Output of a DFT surrogate (not calculations):

crystal, method, mass density (ρ) [g/cm3]
"Ge–Ti–Sc–O glass (24.5 at.% Ge, 5.4 at.% Ti, 4.1 at.% Sc and 66 at.% O)", an ML model of a learned potential, 3.5
amorphous Ge95Y5 oxynitride with 23% N, an ML model of a learned potential, 3.8
Sb3Se7 glass, an ML model of a learned potential, 5.1
"Si–Sc–La–O–N glass (30.3 at.% Si, 3.3 at.% Sc, 2.9 at.% La, 50.8 at.% O and 12.7 at.% N)", an ML model of a learned potential, 2.9
amorphous Si69Y26La5 oxide, an ML model of a learned potential, 3.2
PtGeTeSe glass (atomic ratio Pt:Ge:Te:Se = 3:10:72:15), an ML model of a learned potential, 5.3
GeSbTeSe glass (atomic ratio Ge:Sb:Te:Se = 8:21:20:51), an ML model of a learned potential, 5.0
"Si–La–Al–O–N glass (28.1 at.% Si, 4.3 at.% La, 3.2 at.% Al, 58.7 at.% O and 5.8 at.% N)", an ML model of a learned potential, 2.9